Estimated by a model fitted to DFT

Compound, Theory, Remark, Work of separation [J/m^2]
Pm-3m SrTl(110) on Fm-3m InTe(100), estimated r2SCAN+rVV10, -, 1.11
Im-3m Na(110) on Pnma YAlO3(001), estimated r2SCAN+rVV10, this method failed a lab check: work of separation, 0.61
C49 ZrSi2 (021) grown on trigonal Ti2O (10-10), estimated r2SCAN+rVV10, -, 3.94
monoclinic TaON (100) grown on tetragonal MnF2 (100), estimated r2SCAN+rVV10, -, 1.5
Fm-3m Ir(100) on I-42d AgGaS2(110), estimated r2SCAN+rVV10, this method failed a lab check: work of separation, 2.57
CsCl-type TiTc (110) grown on hexagonal BN (0001), estimated r2SCAN+rVV10, this method failed a lab check: work of separation, 1.25
interface between CuZn (110) and sinoite-structured Si2N2O (010), estimated r2SCAN+rVV10, this method failed its lab check, 1.79
rhombohedral Ti8C5 (01-12) grown on cubic InP (100), estimated r2SCAN+rVV10, this method failed a lab check: work of separation, 2.86
cubic RhSi (111) grown on hexagonal Cr2AlC (0001), estimated r2SCAN+rVV10, -, 4.49
orthorhombic CaH2 (001) grown on orthorhombic Ag2SO4 (001), estimated r2SCAN+rVV10, -, 1.41
hexagonal Ti2GaC (0001) grown on delafossite PtCoO2 (0001), estimated r2SCAN+rVV10, -, 7.29
orthorhombic Cs2Se3 (110) grown on rhombohedral KDyS2 (0001), estimated r2SCAN+rVV10, -, 0.4
hexagonal Ru (10-10) grown on cubic GeTe (111), estimated r2SCAN+rVV10, this method failed a lab check: work of separation, 2.61
cubic Ni3Ge (111) grown on cubic GaSb (111)A, estimated r2SCAN+rVV10, this method failed a lab check: work of separation, 1.79
orthorhombic CuSe2 (010) grown on CsCl-type HoRh (100), estimated r2SCAN+rVV10, -, 3.46
face-centered cubic Au (110) grown on hexagonal Ti (10-11), estimated r2SCAN+rVV10, -, 4.06
fcc Cu (100) grown on rhombohedral Ti2O3 (0001), estimated r2SCAN+rVV10, -, 1.99
monoclinic AlNbO4 (110) grown on TiO2 (101) (I41/amd), estimated r2SCAN+rVV10, -, 0.95
R-3m Sb(0001) on C2/m TiO(20-1), estimated r2SCAN+rVV10, -, 1.07
interface between Mg (0001) and rutile-structured OsO2 (101), estimated r2SCAN+rVV10, "this method has passed no lab check, and failed one on pairs that react", 2.83
monoclinic Cu2SiS3 (010) grown on zinc-blende BN (110), estimated r2SCAN+rVV10, -, 1.04
cubic YbHg (100) grown on rhombohedral perovskite LaCuO3 (01-12), estimated r2SCAN+rVV10, -, 6.93
tetragonal Mn2Au (001) grown on hexagonal PtSn (10-11), estimated r2SCAN+rVV10, -, 3.13
P42/mnm RuO2(100) on Fd-3m MgCu2(111), estimated r2SCAN+rVV10, -, 3.35